Estimated by a model fitted to DFT

ML-r2SCAN+rVV10 gives P6222 NbSi2(10-11) on Pnma BaSi2O5(100) (remark: this method failed a lab check: work of separation) a separation work of 0.6 J/m².
ML-r2SCAN+rVV10 gives P6_3/mmc Co(0001) with a P6_3/mmc Cr2AlC(10-10) overlayer a separation work of 2.72 J/m².
ML-r2SCAN+rVV10 predicts that I-42d CuAlS2(110) with a Fm-3m KCl(110) overlayer has a separation work of 0.53 J/m².
ML-r2SCAN+rVV10 predicts that I4/m Nb5Te4(110) with a P6/mmm LaGa2(0001) overlayer has a separation work of 1.51 J/m².
ML-r2SCAN+rVV10 gives Immm Na2PtO2(001) with a F-43m InSb(100) overlayer a separation work of 0.65 J/m².
ML-r2SCAN+rVV10 gives P2/c YTaO4(001) with a Fm-3m Pd(110) overlayer (remark: this method failed a lab check: work of separation) a separation work of 1.28 J/m².
ML-r2SCAN+rVV10 predicts that Pm-3m Sr3BiN(100) on Fm-3m KI(100) has a separation work of 0.49 J/m².
ML-r2SCAN+rVV10 predicts that P3121 Se(10-10) on Immm CsS(010) has a separation work of 0.34 J/m².
ML-r2SCAN+rVV10 gives Cmc2_1 Rb2S3(100) with a F-43m BeSe(110) overlayer a separation work of 0.64 J/m².
ML-r2SCAN+rVV10 predicts that P6/mmm YSi2(11-20) on Fm-3m Co2FeAl(111) has a separation work of 4.25 J/m².
ML-r2SCAN+rVV10 gives Pnma TiB(210) with a P-3m1 Sc2C(01-11) overlayer a separation work of 3.1 J/m².
ML-r2SCAN+rVV10 gives Pm-3m ErMg(111) on Fd-3m LaMg2(100) a separation work of 1.98 J/m².
ML-r2SCAN+rVV10 predicts that Cmc2_1 Si2N2O(110) with a Pbcn BiVO4(010) overlayer has a separation work of 2.15 J/m².
ML-r2SCAN+rVV10 gives R-3m AgScO2(0001) with a P4_2/mnm SnO2(101) overlayer a separation work of 1.15 J/m².
ML-r2SCAN+rVV10 predicts that R-3m NaLuS2(10-14) with a Cmc2_1 Cs2S3(110) overlayer has a separation work of 0.4 J/m².
ML-r2SCAN+rVV10 gives P4/nmm CaHCl(001) with a Fd-3m ZrMo2(100) overlayer (remark: this method failed a lab check: work of separation) a separation work of 0.74 J/m².